Estimated by a model fitted to DFT

cubic BN (110)/KSmS₂ (0001) stack / estimated r²SCAN+rVV10 / work of separation W_sep 0.3 J/m^2
Bi₂MgO₆ (110)/SrCN₂ (011̄2) stack / estimated r²SCAN+rVV10 / work of separation W_sep 1.3 J/m^2
YPt₃ (100)/Ge (110) stack / estimated r²SCAN+rVV10 (remark: this method failed a lab check: work of separation) / work of separation W_sep 3.8 J/m^2
CuInS₂ (110)/CuAlSe₂ (110) stack / estimated r²SCAN+rVV10 / work of separation W_sep 1.3 J/m^2
Pna21 CdP2(100) on P42/mnm GeO2(100) / estimated r²SCAN+rVV10 / work of separation W_sep 0.4 J/m^2
Bi (0001)/YF₃ (101) stack / estimated r²SCAN+rVV10 (remark: this method failed a lab check: work of separation) / work of separation W_sep 0.3 J/m^2
Pm (0001)/PdGe (111) stack / estimated r²SCAN+rVV10 / work of separation W_sep 3.2 J/m^2
Pm-3m FeRh(110) on P6/mmm La10Si8O3(10-10) / estimated r²SCAN+rVV10 / work of separation W_sep 2.5 J/m^2